However they are worded, all statements below give machine-learned estimates of the named method's results, not calculations or measurements. Some random noise has been added.

Using ML-HSE06, we find that the pair binding strength (energy by which the neutral pair lies below its separate neutral constituents) for C occupying one N site directly beside the Al_i defect in bulk hexagonal BN is 5.1 eV.
Applied to the first-neighbour pair formed by one Cr atom in an interstitial position and Sb on the O sublattice in Hf0.5Zr0.5O2 in hafnia's polar orthorhombic form, with Hf and Zr in alternate (001) planes, ML-HSE06 gives the defect binding energy (pair and separate parts all uncharged, positive means bound) as 3.4 eV.
Turning to one O atom in an interstitial position added to the vacancy-centred PV cluster in Ge (Fd-3m), the ML-HSE06 attachment energy (one extra neutral interstitial joining a neutral cluster, positive if bound) amounts to 1.5 eV.
When interstitial Zr at the plane of contact between PdGa and Si(110) (remark: an idealized interface) is treated with ML-r2SCAN, the solute segregation energy (energy with the dopant at its preferred interface site less that with it in the semiconductor) is -2.2 eV.
Modelling the Mg-on-Be substitution paired with an extra Co atom between lattice sites at nearest-neighbour distance in wurtzite BeO with ML-HSE06, one finds that the neutral binding energy (referenced to the two isolated neutral defects, positive if pairing is favoured) is 0.86 eV.
When the 1NN complex of the Sr-on-Ge substitution with one Sr atom in place of a host Ge atom in GeO2 (P42/mnm) (remark: all defects neutral) is treated with ML-HSE06, the pairwise binding energy is 0.6 eV.
With the ML-r2SCAN functional, the segregation energy per atom (most stable interface position minus a position inside the semiconductor) for one Hf atom in an interstitial position where Re meets Si(001) (remark: an idealized interface) works out to about -3.98 eV.
The ML-HSE06 result for the trap binding energy (last interstitial only, all species neutral, positive if trapped) of the complex formed when a single Na interstitial joins a complex of one vacancy and two Al on adjoining lattice sites in silicon is 1.18 eV.
This section concerns RuAl(110) bonded to NbB(111) (CrB structure) with an amount of H equivalent to 0.40 ML in between (remark: not checked against measurements), whose film-substrate work of separation (including relaxation, with the impurity remaining on the surface where it is more stable) in ML-r2SCAN is 3.06 J/m².
Going by ML-HSE06, the binding energy (energy released when two neutral defects form a neutral pair) for a single B interstitial adjacent to the As-on-B substitution in cubic BN should be 0.3 eV.
